Ca3YLu3ZrGe12 (space group Pmmm) by ML-r²SCAN => D_calc 6.6 g/cc
Sr₂MgWO₆ (space group Pmmn, orthorhombic) by ML-r2SCANh => D_calc 6.4 g/cc
Ni5Co4In (space group P4/mmm) by ML-r²SCAN => D_calc 9 g/cc
YbCuO₃ (space group Pnma, orthorhombic) by ML-r2SCAN+U => D_calc 8.5 g/cc
Cu₂BaGeO₅ (space group C2/m, monoclinic) by ML-r2SCANh => D_calc 5.4 g/cc
Ca₃Y₂O₇ (space group Cmcm, orthorhombic) by ML-r²SCAN => D_calc 4.1 g/cc
ScTi₄In₅ (space group P3̄m1, trigonal) by ML-revTPSS => D_calc 6.9 g/cc
Co3Ni2As12Pd (space group P21/c) by ML-r²SCAN => D_calc 7.5 g/cc
KYC₈Se₈ (space group P4/mcc, tetragonal) by ML-r²SCAN => D_calc 3.5 g/cc
Na₃Ag₃As₂ (space group R3̄m, rhombohedral) by ML-r²SCAN => D_calc 5.2 g/cc
SrGeP2 (space group I-42d) by ML-r²SCAN => D_calc 3.8 g/cc
SmTa₇Ga₇Fe₇Rh₉ (space group R32, rhombohedral) by ML-r²SCAN => D_calc 12 g/cc
MgSc₂O₄ (space group Fd3̄m, cubic) by ML-r²SCAN => D_calc 3.5 g/cc
Ni₈In₂As (space group P4/mmm, tetragonal) by ML-r²SCAN => D_calc 9 g/cc
La₂CoSb₃ (space group P1̄, triclinic) by ML-r2SCAN+rVV10 => D_calc 7.0 g/cc
K₃NaU₂O₉ (space group C2, monoclinic) by ML-r²SCAN => D_calc 5.2 g/cc